Provenance: each value below was estimated by a machine-learned model emulating the named method, and none was calculated or measured. Some random noise has been added.

Our estimated r2SCAN+rVV10 estimate of the relaxed separation energy per unit area for W(110) in contact with B-type pentoxide-type Nb2O5(111) across an interface containing Cl at a coverage of 1 ML (remark: this method failed a lab check: a work of adhesion's change between two substrates) is 0.3 J/m2.
With the estimated HSE06 functional, the trapping energy (energy released when the neutral cluster binds one more neutral interstitial) for the complex formed when an interstitial vanadium atom joins a vacancy decorated with four In on adjacent substitutional sites in germanium works out to about 1.9 eV.
We consider a defect pair in SiGe (F-43m) with the Nb_Ge substitutional defect next to one Sb atom in place of a host Ge atom (remark: all defects neutral), for which the estimated HSE06 pairwise binding energy is 0.68 eV.
With exchange and correlation described by estimated HSE06, the pairing energy (isolated neutral defects minus neutral pair, positive if bound) for Sc at an interstitial site and one Bi atom in place of a host N atom in adjacent positions in the wurtzite GaN lattice is about 0.6 eV.
For the relaxed work of separation (cost per unit area of detaching the film, with the impurity on the more favourable face) for the Nb(110)-on-rock salt-type HfN(110) interface carrying O at 0.86 monolayer coverage (remark: not checked against measurements), the estimated r2SCAN value is 2.5 J/m².
Here the binding energy for Mn substituting for Si directly beside one Na atom in an interstitial position in Si3N4 (P63/m) (remark: all defects neutral) is given by estimated HSE06 as about 5.0 eV.
